Rough figures, taken from calculations and perturbed at random

[approximate HSE06] wurtzite GaN, missing Ga atom beside substitutional Zn on the Ga sublattice (remark: Zn_Ga–v_Ga can rearrange into a lower defect): ε(-1/-2) referenced to the valence band edge = 1.55 eV
[approximate HSE06] sapphire (Al2O3), nearest-neighbour pair of Ti on the Al sublattice and the C_O substitutional defect: stabilization energy of the pair in C_O(0) + Ti_Al(+1) → C_O–Ti_Al(+1) = 0.15 eV
[approximate HSE06] HfZrO4 (space group Pc), substitutional Mg on the Hf site immediately neighbouring the V_O defect, an ordered alloy: ε(-2/-4) − E_V = 5.62 eV
[approximate r2SCAN] zinc-blende GaSb, interstitial Zr atoms with charge +2, unpaired electrons: 2 (remark: If the spin changes on the way, to 0 unpaired electrons, the barrier in r2SCAN could be as low as 1.59 eV): migration barrier (in all three dimensions) = 1.99 eV
[approximate HSE06] bixbyite In2O3, single Al atom replacing In next to an interstitial H atom: binding energy (positive if they attract) (between neutral defects) = 0.32 eV
[approximate HSE06] wurtzite AlN (space group P63mc), O at a N site paired with a missing Al atom (remark: v_Al can rearrange into a lower defect): binding energy evaluated at mid-gap = 2.69 eV
[approximate HSE06] beta-Si3N4, 1NN complex of one P atom in place of a host Si atom with the V_Si defect (remark: P_Si–v_Si(-5) may not be converged; P_Si–v_Si can rearrange into a lower defect; v_Si(-4) may not be converged; v_Si can rearrange into a lower defect): binding energy of the -5 complex = -0.39 eV
[approximate HSE06] alpha-quartz SiO2 (space group P3221), substitutional N on the O site adjacent to the N-on-O substitution (remark: the host may rearrange around N_O–N_O(0); N_O–N_O(0) may not be converged): +1/0 level, VBM-referenced = 2.34 eV
[approximate r2SCAN] HfO2, Hf-site W with an adjacent Hf vacancy carrying total charge -2, polar orthorhombic: rate-limiting migration barrier (along [1 0 0]) = 2.77 eV
[approximate HSE06] zinc-blende GaAs, Ga_As-N_As complex: binding energy (positive if they attract) (Ga_As(0) + N_As(0) → Ga_As–N_As(0)) = 0.16 eV
[approximate HSE06] 4H-SiC (space group P63mc), one Cl atom in place of a host C atom with substitutional Si on the C site as its nearest neighbour: binding energy with the Fermi level at mid-gap = -0.11 eV
[approximate r2SCAN] SnO, Hf_i with charge +2, tetragonal (remark: r2SCAN's barrier changed by +0.37 eV from the smaller supercell to the larger, so it may not be converged in the cell's size; In r2SCAN a form with the displaced host atom further from the guest, or the host further rearranged, lies up to 0.5 eV below the lowest compact form): kinetic barrier to long-range diffusion (within the (0 0 1) plane) = 2.47 eV
[approximate HSE06] anatase TiO2, Al on Ti's site next to Mg on Ti's site (remark: the host may rearrange around Al_Ti–Mg_Ti(+1); a lower state of Al_Ti–Mg_Ti(+1) may be missing; the host may rearrange around Al_Ti–Mg_Ti(0)): location of ε(+1/0) above the valence band edge = 0.69 eV
[approximate HSE06] monoclinic Ga2O3, nearest-neighbor pair of Li in place of one Ga atom and Cl in place of one O atom (remark: the host may rearrange around Cl_O–Li_Ga(+2)): stabilization energy of the pair in Cl_O(+1) + Li_Ga(+1) → Cl_O–Li_Ga(+2) = 0.93 eV
[approximate HSE06] GeO2 (space group P42/mnm), Cl migration by the vacancy mechanism, rutile, on O's site, paired with a vacancy of O, charge +1: kinetic barrier to long-range diffusion (in all three dimensions) = 4.43 eV
[approximate HSE06] rhombohedral LaAlO3, N at an O site paired with a missing O atom: +2/+1 level, VBM-referenced = 2.02 eV
[approximate HSE06] monoclinic ZrO2, F_O substitution beside Cl replacing an O atom: transition level above valence band (0/-2) = 5.24 eV
[approximate HSE06] zinc-blende CdTe (space group F-43m), P on Te's site next to P on Te's site (remark: a lower state of P_Te–P_Te(+1) may be missing): (+1/-2) level measured from the valence band maximum = 0.92 eV
[approximate HSE06] cuprite Cu2O, Zn on the Cu sublattice adjacent to substitutional Na on the Cu site: binding energy of the complex formed via Na_Cu(0) + Zn_Cu(+1) → Na_Cu–Zn_Cu(+1) = 0.03 eV
[approximate r2SCAN] Ta (space group Im-3m), B interstitial, bcc: activation energy for migration (in all three dimensions) = 1.51 eV
[approximate HSE06] zinc-blende SiGe (space group F-43m), C on Si's site next to Sb on Si's site, an ordered alloy (remark: C_Si–Sb_Si(+1) can rearrange into a lower defect; C_Si(0) can rearrange into a lower defect): binding energy (positive if they attract) (between neutral defects) = 0.04 eV
[approximate HSE06] zinc-blende ZnTe, 1NN complex of a single Al atom replacing Zn with N occupying one Te site: equilibrium binding energy at the valence band's top = 0.81 eV
[approximate HSE06] c-BN, Mg occupying one B site adjacent to a single Si atom replacing B: fixed-charge binding energy for Mg_B(0) + Si_B(+1) → Mg_B–Si_B(+1) = 0.62 eV
[approximate HSE06] zinc-blende AlAs (space group F-43m), substitutional Be on the Al site directly beside the Be_Al substitutional defect: position of the 0/-1 level above the VBM = -0.09 eV